Approximate values: calculated results with some random noise added.

Property: binding energy (positive = bound) for neutral pair from neutral constituents; system: the complex formed by chlorine at the oxygen position and an oxygen monovacancy in ZnO; approximate HSE06 value: about 0.4 eV.
In the case of the complex formed by magnesium at the boron position and oxygen at the nitrogen position in h-BN, the binding energy (positive = bound) for neutral pair from neutral constituents from approximate HSE06 is 6.73 eV.
Going by approximate HSE06, the binding energy (positive = bound) for neutral pair from neutral constituents for the complex formed by carbon at the aluminum position and carbon at the oxygen position in alpha-Al₂O₃ (R3̄c) (remark: a level of C_Al–C_O may be missing) should be about 5.15 eV.
At the approximate HSE06 level, the binding energy (positive = bound) for neutral pair from neutral constituents for C on O's site next to Ti on Al's site in α-Al2O3 (R-3c) is about 1.7 eV.
In the approximate HSE06 description of the complex formed by tantalum at the tungsten position and a tungsten monovacancy in 2H-WS₂, the binding energy (positive = bound) for neutral pair from neutral constituents is about 0.52 eV.
The approximate HSE06 functional places the binding energy (positive = bound) for neutral pair from neutral constituents for the complex formed by gallium at the zinc position and gallium at the zinc position in ZnO at -0.47 eV.
At the approximate HSE06 level, the binding energy (positive = bound) for neutral pair from neutral constituents for Ta on Hf's site next to a vacancy of O in HfZrO4 (Pc, an ordered alloy) is about 0.75 eV.
The binding energy (positive = bound) for neutral pair from neutral constituents obtained with approximate HSE06 for the complex formed by an interstitial hydrogen atom and an interstitial hydrogen atom in tetragonal SrTiO₃ (remark: sensitive to the host's soft mode; the perfect host can distort, which the reference lacks) is about 0.13 eV.
The approximate HSE06 prediction for the binding energy (positive = bound) for neutral pair from neutral constituents of the complex formed by carbon at the aluminum position and gallium at the aluminum position in α-Al₂O₃ (R3̄c) is about 0.0 eV.
For a system consisting of the complex formed by an interstitial nitrogen atom and an interstitial nitrogen atom in m-HfO₂ (remark: N_i can rearrange into a lower defect), the approximate HSE06 binding energy (positive = bound) for neutral pair from neutral constituents is 3.29 eV.
Using approximate HSE06, we find that the binding energy (positive = bound) for neutral pair from neutral constituents for the complex formed by fluorine at the oxygen position and lanthanum at the aluminum position in α-Al₂O₃ (R3̄c) is about 1.12 eV.
The table lists the approximate HSE06 binding energy (positive = bound) for neutral pair from neutral constituents for the complex formed by chlorine at the oxygen position and a zirconium monovacancy in monoclinic ZrO₂ (remark: Cl_O–v_Zr(0) can rearrange into a lower defect; the host may rearrange around Cl_O–v_Zr(0); Cl_O–v_Zr can rearrange into a lower defect; the host may rearrange around v_Zr(0); v_Zr can rearrange into a lower defect) as 5.40 eV.
For the binding energy (positive = bound) for neutral pair from neutral constituents of the complex formed by magnesium at the scandium position and a scandium monovacancy in bixbyite Sc₂O₃, approximate HSE06 yields 0.53 eV.
For reference, the approximate HSE06 binding energy (positive = bound) for neutral pair from neutral constituents for the complex formed by magnesium at the gallium position and zinc at the gallium position in GaN is about 0.26 eV.
